Machine-learning estimates, not calculations

Task: estimate the ML-estimated HSE06 result for Sb on Si's site next to interstitial N in zinc-blende SiGe (F-43m) (an ordered alloy).
Answer: association energy for Sb_Si[+1] + Nᵢ[0] → (Sb_Si-Nᵢ)[+1] (energy released on pairing) 0.12 eV

Q: What does estimated HSE06 give for a rhenium–fluorine defect pair (Re_Hf–F_O) in ferroelectric orthorhombic HfO₂?
A: The association energy for F_O[-1] + Re_Hf[-5] → (F_O-Re_Hf)[-6] (energy released on pairing) is 0.48 eV.

Task: estimate the ML-HSE06 result for an oxygen–manganese defect pair (Oᵢ–Mn_Hf) in monoclinic ordered Hf₀.₅Zr₀.₅O₂ (Pc) (an ordered alloy).
Answer: association energy for Mn_Hf[-2] + Oᵢ[-2] → (Mn_Hf-Oᵢ)[-4] (energy released on pairing) -0.15 eV

Task: estimate the ML-estimated HSE06 result for a niobium–calcium defect pair (Nb_In–Ca_Ga) in CuAu-I ordered In₀.₅Ga₀.₅As (an ordered alloy).
Answer: association energy for Ca_Ga[-1] + Nb_In[+2] → (Ca_Ga-Nb_In)[+1] (energy released on pairing) 0.61 eV